Read every value below as a machine-learned estimate of what the stated method would give, not as a calculation or measurement. Some random noise has been added.

Within estimated HSE06, the association energy (energy released on pairing, with all species neutral) for a defect pair in silicon with the Hf_i defect next to C on the Si sublattice comes to 0.1 eV.
Estimated HSE06 | the complex formed when the Li_i defect joins a dopant-vacancy complex of composition B4V in Si | interstitial detachment energy (cost of moving the added interstitial far from the cluster, all species neutral) | 1.7 eV
For the H-on-Si substitution paired with Be on the Si sublattice at nearest-neighbour distance in Si, the defect binding energy (pair and separate parts all uncharged, positive means bound) expected from estimated HSE06 is about 1.4 eV.
Based on estimated HSE06, the neutral-pair binding energy (positive when the pair is more stable than its separate neutral parts) for the 1NN complex of the Li-on-Ge substitution with Cu substituting for Ge in germanium is estimated at 1.6 eV.
Estimated HSE06 predicts the binding energy (drop in energy from two distant neutral defects to one neutral pair) for the Ru-on-Si substitution and the W-on-Si substitution side by side in SiGe, ordered as zinc blende (the real alloy is random) to be 0.3 eV.
Question: For the dopant-decorated vacancy AlV in Si (Fd-3m) with the Mo_i defect attached, what is the interstitial trapping energy (energy before capture minus energy after, neutral charge states throughout) in estimated HSE06? Answer: about 2.6 eV.
For an extra Nb atom between lattice sites added to the vacancy-centred C3V cluster in Si (Fd-3m), the sequential binding energy (energy with which the preformed neutral cluster holds one further neutral interstitial) expected from estimated HSE06 is 4.1 eV.
The estimated HSE06 prediction for the pairwise binding energy of Si containing the C_Si substitutional defect and Zr at an interstitial site as nearest neighbours (remark: all defects neutral) is 0.0 eV.
Checked the estimated HSE06 interstitial trapping energy (energy before capture minus energy after, neutral charge states throughout) for W at an interstitial site attached to a monovacancy with three Sb substituted in its first shell in germanium and got about 2.24 eV.
The estimated HSE06 result for the pair stabilization energy (energy saved by combining two neutral defects into a neutral complex) of the 1NN complex of the Br-on-Ge substitution with the La-on-Si substitution in SiGe, ordered as zinc blende (the real alloy is random) is 3.6 eV.
We consider substitutional Re on the Si site as a nearest neighbour of one Al atom in place of a host Si atom in SiGe, for which the estimated HSE06 defect-pair binding energy (all species neutral, positive for attraction) is about 0.39 eV.
Method: estimated HSE06; property: pair binding energy; structure: a defect pair in Si with Re on the Si sublattice next to substitutional Br on the Si site (remark: all defects neutral); value: 2.32 eV.
